Properties predicted by machine learning for materials that may not exist (not calculations)

[ML-DFT (r2SCAN)] Cd3ZnSe4 (P-43m): effective mass of a hole (m*_h) = 0.7 m0
[an ML model of a calculation of effective masses (r2SCAN on HSE06+D3's structure, without spin-orbit coupling)] CaGa2S4 (Cmc21): average hole effective mass = 1.2 m0
[ML-DFT (r2SCAN)] LaMgAlS4 (C2): effective mass of a hole (m*_h) = 1.1 m0
[ML-r2SCAN+rVV10] K4Li3U3Zn2I26 (Immm): effective mass of a hole (m*_h) = 4 m0